Approximate values: calculated results with some random noise added.

The approximate HSE06 data give the top of the highest hop in which the guest moves for Fe migration by the vacancy mechanism in AlAs (F-43m, zinc-blende, on Al's site, paired with a vacancy of Al, charge -3, unpaired electrons: 5) as about 1.00 eV.
This section concerns C for Si in plane 1 (site 3, with 1 Ni and 3 Si as neighbours) at a contact of amorphous Ni0.50Si0.50 on Si, sample 3, whose shift of the electron barrier in approximate r²SCAN (VASP, relaxed) is -0.01 eV.
We report the approximate r2SCAN lowest energy found relative to the nearest pair (charge +3, 4.33 Å apart) for Sb on Ge's site next to a vacancy of O in rutile GeO2 (P42/mnm) as -0.74 eV.
The transition level above valence band (+1/0) obtained with approximate r2SCAN for the magnesium–hafnium complex (Mg_Al–Hf_Al) in aluminium nitride is about -0.3 eV.
With the approximate r2SCAN functional, the migration barrier (along [0 0 1]) for vanadium migration by the interstitial mechanism in SiO2 (P3221, α-quartz, charge +2, unpaired electrons: 3) works out to about 0.56 eV.
With the approximate HSE06 functional, the top of the highest hop in which the guest moves for migration of the N_O–V_O pair in germanium(IV) oxide (P42/mnm, rutile, 1+ charge state) works out to 3.41 eV.
